Estimated by a model fitted to DFT

Calculations on Co(0001) on TeO2(101) (paratellurite structure) with estimated r2SCAN+rVV10 (remark: this method failed a lab check: a work of adhesion's change between two substrates) yield a work of separation of 1.36 J/m2. Calculations on the P6̄m2 WC(101̄0)/Pm3̄m RbCaF₃(100) interface with estimated r2SCAN+rVV10 (remark: this method failed a lab check: work of separation) yield a work of separation of 0.38 J/m2. With estimated r2SCAN+rVV10, we obtain for Pm-3m MgAg(100) on Pa-3 FeS2(100) (remark: this method failed a lab check: work of separation) a work of separation of 1.5 J/m2. With estimated r2SCAN+rVV10, we obtain for P63/mmc Be(10-10) on I4/mmm Bi2O2Se(112) (remark: this method failed a lab check: work of separation) a work of separation of 1.6 J/m2. With estimated r2SCAN+rVV10, we obtain for Hf(0001) on TiSi2(001) (C54 structure) (remark: this method has passed no lab check, and failed one on pairs that react) a work of separation of 3.93 J/m2. Calculations on the P3̄m1 Ba₃MgNb₂O₉(011̄1)/P4₂/mnm GeO₂(100) interface with estimated r2SCAN+rVV10 yield a work of separation of 0.89 J/m2. With estimated r2SCAN+rVV10, we obtain for Al(111) on an Y-terminated YB₂(0001) substrate (remark: this method has passed no lab check, and failed one on pairs that react) a work of separation of 2.4 J/m2. Calculations on the P6/mmm BaAg₅(101̄0)/Cmce KO(111) interface with estimated r2SCAN+rVV10 (remark: this method failed a lab check: work of separation) yield a work of separation of 0.44 J/m2. With estimated r2SCAN+rVV10, we obtain for the P4₂/mnm MgSb₂O₆(100)/Fm3̄m NaH(100) interface a work of separation of 0.58 J/m2. With estimated r2SCAN+rVV10, we obtain for the R3̄m Pt₃Te₄(0001)/Cmcm ZrTe₅(010) interface a work of separation of 0.28 J/m2. With estimated r2SCAN+rVV10, we obtain for the Cmcm CaAg(001)/I4/mcm Ta₂B(001) interface a work of separation of 2.32 J/m2. Calculations on Fm-3m Ir2P(110) on Pna21 MgSiN2(100) with estimated r2SCAN+rVV10 (remark: this method failed a lab check: work of separation) yield a work of separation of 2.13 J/m2.